Crystal	Symmetry	System	Functional	Remark	Result
β-Al1.5Ga0.5O3/β-Ga2O3 on β-Ga2O3(010)	-	-	an ML model of a dielectric-dependent hybrid+SOC	this method failed a lab check	valence band discontinuity ΔE$_{v}$ (positive if higher in β-Al$_{1.5}$Ga$_{0.5}$O$_{3}$) -0.12 eV
SrHBr	P4/nmm	-	ML-r²SCAN and r²SCAN+rVV10	-	low-frequency dielectric constant 8.3
H-terminated diamond(110)/VNi$_{3}$ interface	-	-	ML-r²SCAN with HSE06 band edges	this method failed a lab check	n-type Schottky barrier height 4.85 eV
Ga$_{2}$AsP(001)/La$_{3}$In interface	-	-	ML-r²SCAN with HSE06 band edges	this method failed a lab check	n-type Schottky barrier height 0.67 eV
amorphous Ta70Ti17Bi13 oxide	-	-	ML-r²SCAN	a learned potential made the glass	total dielectric constant (electronic + ionic) 22.0
ordered PbTe$_{0.8}$Se$_{0.2}$	I4/mmm	-	ML-r²SCAN+rVV10	-	effective mass of a hole (m*$_{h}$) 0.131 mₑ
La<sub>5</sub>LiO<sub>12</sub>PuRb<sub>4</sub>	R-3m	-	ML-r²SCAN	-	electron effective mass m* 15.3 mₑ
LiNH$_{3}$I	Cmc2$_{1}$	-	ML-GW (G0W0 from HSE06)	-	estimated band-gap energy 7.11 eV
ordered ScTe$_{0.5}$S$_{0.5}$(10$\bar{1}$4) slab	R$\bar{3}$m	-	ML-r²SCAN+rVV10	-	surface energy σ 0.64 J m⁻²
orthorhombic Ta$_{5}$B$_{6}$(010) deposited on orthorhombic KNbO$_{3}$(010)	-	-	ML-r²SCAN+rVV10	this method failed a lab check	work of separation per unit area 1.72 J m⁻²
Sb$_{2}$O$_{9}$S$_{2}$	P4$_{1}$2$_{1}$2	-	ML-r²SCAN	-	optical dielectric constant 3.33
ordered Ba$_{0.5}$Sr$_{0.5}$RhSi	P4mm	-	ML-r²SCAN	-	ħω_p 2.81 eV
ordered Mg$_{0.8}$Zn$_{0.2}$Se	I$\bar{4}$m2	Se$_{i}$, under the most favorable growth conditions for the defect	ML-r²SCAN with HSE06 band edges	further charges may be stable	defect formation energy with E$_{F}$ halfway between the VBM and CBM 1.54 eV
CaSi$_{5}$Pd$_{7}$	Imm2	-	ML-r²SCAN	-	formation energy per atom -0.63 eV per atom
SnGe$_{2}$As$_{3}$	C2/m	-	ML-r²SCAN+rVV10	without LO-TO splitting	maximum zone-center phonon frequency (no LO-TO splitting) 288 1/cm
Mo$_{5}$Zr$_{3}$N$_{3}$(001) slab	P4/mmm	-	ML-r²SCAN	-	surface energy σ 1.56 J m⁻²
BaAgTeF	P4/nmm	V on Ag's site	ML-HSE06	further charges may be stable	E(0/-1) - E$_{VBM}$ 2.25 eV
Ag7Nb8O24	R3	-	ML-r²SCAN	-	estimated band-gap energy 0.00 eV
CuVAsO	P4/nmm	-	ML-r²SCAN	-	rigidity modulus 37.3 GPa
SiSn$_{2}$O$_{6}$	Pbcn	vacancy-mediated O self-diffusion, ion charge: -2, path: the easiest	ML-r²SCAN+U on a learned potential's paths	-	E$_{m}$ 1.25 eV
Ti2Al3NiMo	R-3m	-	ML-PBEsol	-	estimated band-gap energy 0.00 eV
1L WSe$_{2}$/Sb(0001)	-	-	ML-r²SCAN+rVV10	-	unrelaxed W$_{sep}$ 0.26 J m⁻²
SrSO4	P-43m	(100) surface	ML-r²SCAN	-	surface energy σ 0.36 J m⁻²
Hf6FeSn2	P-62m	(0001) surface	ML-RPBE	-	OH adsorption energy (RPBE) -2.43 eV
C6H18N4O6	P21/c	-	ML-r²SCAN+rVV10	-	effective mass of a hole (m*$_{h}$) 13.2 mₑ
orthorhombic KAu<sub>3</sub>GeS<sub>4</sub>	P2<sub>1</sub>2<sub>1</sub>2<sub>1</sub>	point defect V<sub>S</sub><sup>×</sup>, S-rich	ML-r²SCAN+rVV10	-	ΔE$_{f}$ 1.59 eV
Ta$_{3}$LaSe$_{6}$	P6$_{3}$22	-	ML-r²SCAN	-	electron effective mass m* 0.68 mₑ
WNaO$_{3}$(210) slab	P4/mbm	-	ML-r²SCAN	-	workfunction 3.54 eV
Ir$_{2}$CoFe	I4/mmm	-	ML-r²SCAN	-	ħω_p 4.81 eV
MgCa$_{4}$N	Cmcm	-	ML-r²SCAN	-	average linear thermal expansion coefficient at 300 K 16.5 ppm/°C
film of amorphous Al$_{0.7}$Si$_{0.3}$O$_{0.37}$N$_{0.86}$ on InP	-	-	ML-r²SCAN with hybrid band edges	a learned potential made the glass; this method failed a lab check	conduction-band offset ΔE$_{c}$ (barrier for electrons) 2.35 eV
Ca3Mg3Zn6Te4O16	C2/c	-	ML-r²SCAN+rVV10	-	electron effective mass m* 0.95 mₑ